Machine-learning estimates for known or invented materials (not simulated directly):

Formula & Symmetry & Case & Method & Remark & Result \\
\hline
PbTiO$_{3}$/Ba$_{0.5}$Sr$_{0.5}$Sn$_{0.5}$Ti$_{0.5}$O$_{3}$ heterojunction, (001) orientation, at the in-plane lattice constant of SrTiO$_{3}$ & - & - & an ML model of a dielectric-dependent hybrid + spin-orbit coupling & this method failed a lab check & electron barrier from the first layer into the second 1.40 eV \\
Ag$_{4}$GaSc$_{3}$ (10$\bar{1}$0) & R$\bar{3}$m & - & ML-r2SCAN & - & surface energy 1.33 J/m² \\
tetragonal Ta$_{5}$Si$_{3}$(101)/trigonal Sc$_{2}$C(0001) & - & - & ML-r2SCAN+rVV10 & this method failed a lab check & work of separation 3.20 J/m² \\
amorphous Ge$_{10}$Sb$_{10}$As$_{6}$Te$_{74}$ & - & - & ML-r2SCAN+rVV10 & a learned potential made the glass & density 5.62 g/cm³ \\
MAX-phase Zr$_{2}$InN(0001)/cubic AlAs(111)B Schottky contact & - & - & ML-r2SCAN+rVV10 with HSE06 band edges & this method failed a lab check & electron barrier 0.76 eV \\
amorphous SiO$_{2}$/HfO$_{2}$ with a mixed-oxide dipole layer (75% Ba, 25% Al) & - & - & ML-r2SCAN & a learned potential made the glass; this method failed a lab check; the HfO2 is largely crystalline & threshold shift -1.076 V \\
Al$_{x}$Ga$_{1-x}$P (x = 0.125)/Al$_{x}$Ga$_{1-x}$P (x = 0.875) heterojunction, (001) orientation, at the in-plane lattice constant of In$_{0.49}$Ga$_{0.51}$As & - & - & ML-HSE06 + spin-orbit coupling & this method failed a lab check & hole barrier from the first layer into the second 0.43 eV \\
K2Au3Te3 & R32 & (10-17) surface & ML-r2SCAN & - & work function 4.22 eV \\
Mg$_{5}$Te$_{4}$S & R3m & - & ML-r2SCAN & - & mean linear thermal expansion at 300 K 5.8 ppm/K \\
SnZn$_{26}$Te$_{27}$ & P3m1 & - & ML-r2SCAN+rVV10 & - & formation energy -0.51 eV per atom \\
BeBaTe$_{2}$ & Pmc2$_{1}$ & - & ML-r2SCAN+rVV10 & - & hole mass 0.56 m_e \\
C$_{22}$H$_{36}$N$_{6}$CdO$_{2}$S$_{4}$ & P$\bar{1}$ & - & ML-HSE06 & - & estimated band gap 4.07 eV \\